However they are worded, all statements below give machine-learned estimates of the named method's results, not calculations or measurements. Some random noise has been added.

The binding energy Eb (positive means attraction) for neutral pair from neutral constituents obtained with ML-HSE06 for interstitial Au next to interstitial Nb in zinc-blende SiGe (F-43m, an ordered alloy) is 1.15 eV.
Applied to a complex of interstitial Al and the Ru interstitial in θ-Al₂O₃, ML-HSE06 gives the binding energy of the complex for neutral defects (positive if bound) as 1.5 eV.
Estimated association energy (neutral pair from neutral constituents, positive means attraction) for the Be-Pd pair (Be_Si–Pd_Si) in zinc-blende Si₀.₅Ge₀.₅ (ordered alloy) (ML-HSE06): 0.5 eV.
The ML-HSE06 data give the interstitial trapping energy for the defect in germanium made by adding a single Co interstitial to a monovacancy with two Bi substituted in its first shell (remark: all defects neutral) as about 2.28 eV.
According to ML-r²SCAN+rVV10, the separation energy per unit area (after relaxation, impurity kept on the side that minimizes the energy) for Ru (0001) on PdCoO2 (01-12) with 13.1 N atoms per square nanometre where the two meet (remark: this method has passed no lab check, and failed one on pairs that react) equals 1.5 J m-2.
Note on the Re–Au complex (Re_{Ge}–Au_{Ge}) in Ge: E_bind (positive if bound) for neutral pair from neutral constituents with ML-HSE06 is 0.05 eV.
Estimated Eb (> 0 is attractive) for neutral pair from neutral constituents for tin-site phosphorus next to oxygen-site antimony in rutile SnO2 (P42/mnm) (ML-HSE06): 2.7 eV.
Checked the ML-HSE06 pair binding energy (neutral defects, energy released on pairing) for the O–Re complex (O_Si–Re_Si) in diamond cubic Si (Fd3̄m, cubic) and got about 2.2 eV.
At the ML-r2SCAN level, the relaxed work of separation for the Tl (0001)-on-KBr (001) interface carrying P at a dose of 1.3e15 cm^-2 (remark: not checked against measurements) is about 0.0 J m-2.
With ML-HSE06, the binding energy of the complex for neutral defects (energy cost of separating the pair) for the complex formed by a substitutional fluorine impurity at the oxygen site and a substitutional rhenium impurity at the hafnium site in m-HfO2 is about 4.0 eV.
ML-HSE06 predicts the binding energy of the complex (energy cost of separating the pair) for neutral defects for interstitial Ni next to interstitial Pd in diamond cubic Si (Fd-3m) to be about 0.9 eV.
If ML-HSE06 is used for C on In's site next to Sn on In's site in CuAu-I ordered InGaAs2 (P-4m2, an ordered alloy), the resulting binding energy (> 0 is attractive) for neutral defects is 0.0 eV.
For an interstitial Mn atom in the interfacial region of Mo3Ge/Si (110) (remark: an idealized interface), the ML-r2SCAN interface segregation energy is -2.59 eV.
